Neural-network predictions for known or invented materials (not calculations)

Calculations on Ba2 In1 Mg3 Sb4 (P-4m2, no. 115) with ML-r2SCAN yield a predicted band-gap energy of 0.0 eV.
With ML-r2SCAN, we obtain for H7 Ni2 Np1 (P41212, no. 92) a predicted band-gap energy of 0.0 eV.
With ML-r2SCAN, we obtain for U2TiC2 (Cmcm) a predicted band-gap energy of 0.0 eV.
With ML-r2SCAN, we obtain for Ga1 Pd1 Rh1 Y1 (Cmcm, no. 63) a predicted band-gap energy of 0.0 eV.